Crystal, Symmetry, Case, Functional, Remark, Result
monoclinic B₇C₇IN₂Cl₁₆, C2/c, -, ML-r2SCAN+rVV10, -, hole mass 10.5 m_e
orthorhombic Sn₂Se₃, Pnma, (100) surface, ML-r2SCAN+rVV10, -, ionization energy 5.16 eV
(B₂O₃)₀.₃₁₆(SiO₂)₀.₄₇₄(CaO)₀.₂₁₁ glass, -, -, ML-r2SCAN, a learned potential made the glass, static dielectric constant 5.24
Bi24O33(AsO4)2, P222, -, ML-r2SCAN, -, static dielectric constant 46.0
amorphous Si83P9S8 oxide, -, -, ML-r2SCAN with HSE06's shift, a learned potential made the glass; this method failed a lab check, estimated Tauc gap 7.82 eV
hexagonal Ge₃N₄, P6₃/m, substitutional Fe on the Ge site (FeGe), ML-r2SCAN with HSE06 band edges, further charges may be stable, transition level above valence band (0/-1) 1.56 eV
monoclinic Rb₂YAcO₄, P2/m, -, ML-r2SCAN, -, electron effective mass 0.54 electron masses
monolayer BiOBr on Al(110), -, -, ML-r2SCAN+rVV10 with HSE06 band edges, this method failed a lab check, electron barrier -0.51 eV
monoclinic NaKMnCl₄, P2₁/m, -, ML-r2SCAN+U+rVV10, -, hole mass 2.93 m_e
Tb2NiAs2, P63/mmc, (10-13) surface, ML-r2SCAN, -, adsorption energy of NH3 by r2SCAN -1.25 eV
tetragonal Ba₂CaWO₆, I4/m, substitutional F on the O site (FO), ML-r2SCAN with HSE06 band edges, further charges may be stable, transition level above valence band (+1/0) 3.79 eV
amorphous In1O0.33N0.78 on monolayer WS2, -, -, ML-r2SCAN with hybrid band edges, a learned potential made the glass; this method failed a lab check, electron barrier -0.89 eV
orthorhombic LuFe₂SiC, Cmcm, -, ML-r2SCAN, -, bulk modulus 153 GPa
Pd(001) coating on Si-terminated Mo₃Si(110) (A15 structure), -, -, ML-r2SCAN+rVV10, this method failed a lab check, work of separation 4.29 J/m²
"fcc Pt(100) on a trigonal SrMg₂As₂(101̄1) substrate, fit 3", -, -, ML-r2SCAN+rVV10 with HSE06 band edges, this method failed a lab check, electron barrier 0.71 eV
Ga₂₅As₂₃Se₅₂ glass, -, -, ML-r2SCAN+D3, a learned potential made the glass, formation energy -0.35 eV/atom
Ir4CuMg3, P4/mmm, -, ML-r2SCAN+rVV10, -, formation energy -0.22 eV per atom
Fe(110)–1L-WSSe (S side down) interface, -, -, ML-r2SCAN+rVV10, -, unrelaxed work of separation 1.40 J/m²
NiSb deposited on GaP(110), -, -, ML-r2SCAN, -, interface energy 0.93 J/m²
CuPd(110) coating on Sr-terminated SrHfO₃(010) (orthorhombic perovskite structure), -, -, ML-r2SCAN+rVV10 with HSE06 band edges, -, electron barrier 3.03 eV
orthorhombic CsCuNpSe₃, Cmcm, -, ML-r2SCAN+rVV10, -, electron effective mass 3.7 electron masses
monoclinic BaSrZr₂Sc₂O₉, Cm, -, ML-r2SCAN, -, static dielectric constant 40.9
NbRh deposited on GaSb(110), -, -, ML-r2SCAN, -, interface energy 0.41 J/m²
Si₁₁Sb₁₂Te₅₅S₂₂ glass, -, -, ML-r2SCAN+D3, a learned potential made the glass, estimated gap without tail states 1.18 eV